Per our discussion, LiGeN has an ML-estimated static dielectric constant of 14.1.
Per our discussion, Li2CaTiO4 has an ML-estimated static dielectric constant of 11.7.
Per our discussion, Mg0.72Fe0.28O has an ML-estimated static dielectric constant of 10.9.
Per our discussion, Ca4Ti2PtO10 has an ML-estimated static dielectric constant of 45.7.
Per our discussion, Sr3NiTiO6 has an ML-estimated static dielectric constant of 26.9.
Per our discussion, orthorhombic BaSrNd4O8 (Imm2, No. 44) has an ML-estimated static dielectric constant of 22.8.
Per our discussion, Nb0.8Ta0.2RhO4 has an ML-estimated static dielectric constant of 20.4.